Estimated by a model fitted to DFT

ML-DFT-HSE06 run on wurtzite GaN, defect pair of the nitrogen self-interstitial and potassium in an interstitial position finished: binding energy (positive if they attract) (Fermi level at the valence band's top) = -0.74 eV
surrogate DFT-HSE06 run on monoclinic HfO2, defect pair of iron in an interstitial position and an oxygen vacancy (remark: shallow levels aren't counted) finished: transition level above valence band (+6/+5) = 0.3 eV
estimated DFT-HSE06 run on monoclinic InGaZnO4 in P2/m, defect pair of a zinc vacancy and indium-site manganese, an ordered alloy finished: binding energy (positive if they attract) (Fermi level at the conduction band's bottom) = 0.02 eV
estimated DFT-HSE06 run on rutile SnO2 in P42/mnm, Ba on Sn's site next to Mg on Sn's site finished: binding energy (positive if they attract) (Ba_Sn(-2) + Mg_Sn(-2) → Ba_Sn–Mg_Sn(-4)) = -1.32 eV
estimated DFT-HSE06 run on w-AlN, defect pair of nitrogen-site sulfur and nitrogen-site arsenic (remark: shallow levels aren't counted) finished: transition level above valence band (+2/+1) = 0.98 eV
ML-predicted DFT-HSE06 run on diamond cubic Si, defect pair of lithium in an interstitial position and selenium at a substitutional site finished: binding energy (positive if they attract) (Se_Si(+1) + Li_i(+1) → Se_Si–Li_i(+2)) = -0.23 eV
ML-estimated DFT-HSE06 run on 4H-SiC, defect pair of antisite silicon on the carbon sublattice and silicon-site magnesium (remark: shallow levels aren't counted) finished: transition level above valence band (+3/+2) = 0.17 eV
ML-estimated DFT-HSE06 run on rock-salt MgO, defect pair of oxygen-site nitrogen and magnesium-site cadmium (remark: shallow levels aren't counted) finished: transition level above valence band (+1/0) = 1.19 eV
surrogate DFT-HSE06 run on anatase (TiO2), defect pair of titanium-site lithium and titanium-site aluminum (remark: shallow levels aren't counted) finished: transition level above valence band (-2/-4) = 1.74 eV
estimated DFT-HSE06 run on SiO2 in P3221, H migration by the interstitial mechanism, α-quartz, charge +1 finished: migration barrier = 0.49 eV
surrogate DFT-HSE06 run on cubic BAs in F-43m, defect pair of copper in an interstitial position and boron-site lanthanum finished: binding energy (positive if they attract) (La_B(0) + Cu_i(+1) → La_B–Cu_i(+1)) = 0.38 eV
surrogate DFT-HSE06 run on B4 ZnO, defect pair of oxygen-site nitrogen and zinc-site magnesium (remark: shallow levels aren't counted) finished: transition level below conduction band (+3/0) = 2.08 eV
surrogate DFT-HSE06 run on cubic C in Fd-3m, defect pair of manganese in an interstitial position and iron in an interstitial position (remark: shallow levels aren't counted) finished: transition level above valence band (+3/+2) = 0.7 eV
estimated DFT-HSE06 run on hexagonal La2O3 in P-3m1, N on O's site next to Re on La's site finished: binding energy (positive if they attract) (N_O(-1) + Re_La(-3) → N_O–Re_La(-4)) = 0.08 eV
surrogate DFT-r2SCAN run on zinc-blende AlAs, vacancy-mediated phosphorus diffusion on the arsenic sublattice, doubly negative finished: migration barrier = 2.96 eV
ML-predicted DFT-HSE06 run on cuprite Cu2O, defect pair of oxygen-site chlorine and copper-site silver finished: binding energy (positive if they attract) (between neutral defects) = 0.31 eV